the Zn3Au–a-HfSiO4 interface was studied in ML-r²SCAN (remark: a learned potential made the glass), where its unrelaxed W_sep equals 0.48 J/m².

the crystalline NiRh–a-ZrO2 interface was studied in ML-r²SCAN (remark: a learned potential made the glass), where its unrelaxed W_sep equals 1.50 J/m².

Sb3Ir on amorphous SiO2 was studied in ML-r²SCAN (remark: a learned potential made the glass), where its unrelaxed W_sep equals 0.04 J/m².

the crystalline PtW–a-ZrO2 interface was studied in ML-r²SCAN (remark: a learned potential made the glass), where its unrelaxed W_sep equals 3.04 J/m².

the Zn3Os–a-ZrO2 interface was studied in ML-r²SCAN (remark: a learned potential made the glass), where its unrelaxed W_sep equals 1.14 J/m².

Within ML-r²SCAN, the Ni3Zn–a-HfO2 interface (remark: a learned potential made the glass) is found to have an unrelaxed W_sep of 1.66 J/m².

the LaZn–a-Al2O3 interface was studied in ML-r²SCAN (remark: a learned potential made the glass), where its unrelaxed W_sep equals 2.79 J/m².

the largely disordered NiTa–a-HfSiO4 interface, with 4.5 interfacial O atoms per nm² was studied in ML-r²SCAN (remark: a learned potential made the glass), where its unrelaxed W_sep equals 1.99 J/m².